compound, space group, system, method, surface energy σ [J m⁻²]
TiAl4Co3, Im-3m, (321) surface, ML-DFT-r2SCAN, 2.08